Machine-learning estimates, not calculations

Within ML-estimated DFT (r2SCAN), diffusion of the $\mathrm{S_{C}}$-$\mathrm{V_{C}}$ complex in C1 Ta1 [Fm-3m, cubic] (rock-salt) is found to have a migration barrier of 3.81 eV.

Within ML-estimated DFT (r2SCAN), interstitial O diffusion in Ga1 Sb1 (q=-2) is found to have a migration barrier of 1.62 eV.

Interstitial Mo diffusion in Ca1 F2 [Fm-3m, cubic] (fluorite-type, q=+3) was studied in ML-estimated hybrid DFT (HSE06), where its migration barrier equals 2.58 eV.

Interstitial N diffusion in O3 Y2 [Ia-3, cubic] (bixbyite, q=+1) was studied in ML-DFT (r2SCAN), where its migration barrier equals 1.59 eV.

Interstitial F diffusion in O3 Sr1 Ti1 [I4/mcm, tetragonal] (tetragonal, q=+1) was studied in ML-predicted DFT (r2SCAN), where its migration barrier equals 1.68 eV.

Se migration by the vacancy mechanism in HfSiO4 [I41/amd] (zircon-type, on O's site, paired with a vacancy of O, charge 0) was studied in ML-hybrid DFT (HSE06), where its migration barrier equals 4.37 eV.

Diffusion of the $\mathrm{S_{C}}$-$\mathrm{V_{C}}$ complex in C1 Si1 [F-43m, cubic] (3C, q=0) was studied in estimated DFT (r2SCAN), where its migration barrier equals 4.2 eV.

Within ML-predicted DFT (r2SCAN), interstitial As diffusion in Ga1 P1 (q=+1) is found to have a migration barrier of 0.6 eV.

Within ML-estimated hybrid DFT (HSE06), diffusion of the $\mathrm{Ga_{Ge}}$-$\mathrm{V_{Ge}}$ complex in Ge (q=0) is found to have a migration barrier of 1.12 eV.

Within ML-predicted hybrid DFT (HSE06), interstitial Fe diffusion in O2 Zr1 [P4$_{2}$/nmc, tetragonal] (tetragonal, q=+2) is found to have a migration barrier of 2.24 eV.

Within surrogate hybrid DFT (HSE06), diffusion of the $\mathrm{F_{Si}}$-$\mathrm{V_{Si}}$ complex in Si (q=+1) is found to have a migration barrier of 2.47 eV.

Pd migration by the interstitial mechanism in GaN [P63mc] (wurtzite, charge +3) was studied in estimated hybrid DFT (HSE06), where its migration barrier equals 1.32 eV.